Machine-learning estimates, not calculations

Compound & Functional & Remark & Result \\
\hline
R-3m CuGaO2(01-12) on Fdd2 Ba3P4(010) & estimated r2SCAN+rVV10 & - & separation work 0.87 J m⁻² \\
Tl(0001) on Nb-ended NbB2(0001) (aluminium diboride structure) & estimated r2SCAN+rVV10 & this method has passed no lab check, and failed one on pairs that react & ideal work of separation (W$_{sep}$) 2.39 J m⁻² \\
Hf(0001) covered by TaO$_2$(110) & estimated r2SCAN+rVV10 & - & separation work 3.63 J m⁻² \\
Fdd2 Sr3As4(110) on I-4 ZnIn2Se4(100) & estimated r2SCAN+rVV10 & - & separation work 0.94 J m⁻² \\
Hf$_3$Si$_2$(100) covered by Lu(10$\bar{1}$0) & estimated r2SCAN+rVV10 & - & separation work 3.09 J m⁻² \\
LaOS(110) covered by NiMnSb(110) & estimated r2SCAN+rVV10 & this method failed a lab check: work of separation & separation work 1.29 J m⁻² \\
Cmce P(010) on P-4m2 InGaP2(112) [zincblende (110)] & estimated r2SCAN+rVV10 & - & separation work 0.27 J m⁻² \\
Pd(001) on MoB2(10−14) (rhombohedral MoB2 structure) & estimated r2SCAN+rVV10 & this method has passed no lab check, and failed one on pairs that react & ideal work of separation (W$_{sep}$) 3.97 J m⁻² \\